Estimated by a model fitted to DFT

We ran ML-estimated HSE06 hybrid DFT on the complex formed by the vanadium interstitial and Zn-site Lu in ZnO (remark: shallow levels aren't counted) and found that its (3+/2+) triple donor level above the valence band is 1.39 eV. When the complex formed by the Cr interstitial and Ga-site Ti (Cr_{i}–Ti_{Ga}) in GaN is calculated with ML-predicted HSE06 hybrid DFT, the Eb for neutral defects (> 0 is attractive) is 0.84 eV. We ran ML-HSE06 hybrid DFT on Mn on Hf's site next to Se on O's site in monoclinic HfO2 [P21/c] (remark: shallow levels aren't counted) and found that its (2+/+) double donor level above the valence band is 1.48 eV. When the complex formed by the Ni interstitial and the F interstitial (Ni_{i}–F_{i}) in Si is calculated with surrogate HSE06 hybrid DFT, the Eb for neutral defects (> 0 is attractive) is 0.21 eV. We ran ML-HSE06 hybrid DFT on the complex formed by Ga-site Si and Ga-site K (Si_{Ga}–K_{Ga}) in β-Ga2O3 (remark: shallow levels aren't counted) and found that its (+/0) donor level above the valence band is 1.15 eV. When the complex formed by the H interstitial and Ga-site In (H_{i}–In_{Ga}) in GaP is calculated with ML-HSE06 hybrid DFT, the Eb for (In_{Ga}–H_{i})^- formed from In_{Ga}^0 + H_{i}^- (> 0 is attractive) is 0.09 eV. We ran ML-predicted HSE06 hybrid DFT on the complex formed by Zr-site Y and Zr-site W (Y_{Zr}–W_{Zr}) in monoclinic ZrO2 and found that its Eb for n-type limit, EF = Ec (> 0 is attractive) is -0.12 eV. When I migration by the vacancy mechanism in SiC [P63mc] (4H, on C's site, paired with a vacancy of C, charge +3) is calculated with ML-predicted r2SCAN meta-GGA, the migration barrier is 5.73 eV. We ran surrogate HSE06 hybrid DFT on the complex formed by a vacant Sc site and O-site P (Vac_{Sc}–P_{O}) in bixbyite Sc2O3 (remark: shallow levels aren't counted) and found that its (6+/4+) transition level above the valence band is 1.03 eV. When the complex formed by the O self-interstitial and Si-site B (O_{i}–B_{Si}) in low quartz (SiO2) is calculated with ML-HSE06 hybrid DFT (remark: shallow levels aren't counted), the (-/3-) transition level above the valence band is 5.49 eV. When the complex formed by O-site S and O-site C (S_{O}–C_{O}) in corundum (Al2O3) is calculated with estimated HSE06 hybrid DFT (remark: shallow levels aren't counted), the (0/-) acceptor level above the valence band is 4.54 eV. We ran ML-estimated HSE06 hybrid DFT on the complex formed by the F interstitial and Si-site Lu (F_{i}–Lu_{Si}) in sinoite (Si2N2O) and found that its Eb for (Lu_{Si}–F_{i})^+ formed from Lu_{Si}^0 + F_{i}^+ (> 0 is attractive) is 1.31 eV. We ran ML-HSE06 hybrid DFT on the complex formed by Zn-site Mn and O-site As (Mn_{Zn}–As_{O}) in InGaZnO4 [No. 10] (compositionally ordered alloy) (remark: shallow levels aren't counted) and found that its (6+/5+) transition level above the valence band is 0.08 eV. When interstitial Cr next to interstitial Li in ZnTe [F-43m] is calculated with ML-HSE06 hybrid DFT (remark: shallow levels aren't counted), the (2+/+) double donor level below the conduction band is 1.7 eV. When Ta on Ga's site next to interstitial Ga in zinc-blende GaAs [F-43m] is calculated with surrogate HSE06 hybrid DFT, the Eb for (Ta_{Ga}–Ga_{i})^0 formed from Ta_{Ga}^0 + Ga_{i}^+ + e⁻ (> 0 is attractive) is 0.77 eV. When the complex formed by a vacant Hf site and Hf-site Cd (Vac_{Hf}–Cd_{Hf}) in ordered Hf0.5Zr0.5O2 [No. 7] (compositionally ordered alloy) is calculated with estimated HSE06 hybrid DFT, the Eb for (Cd_{Hf}–Vac_{Hf})^- formed from Cd_{Hf}^- + Vac_{Hf}^0 (> 0 is attractive) is 0.94 eV.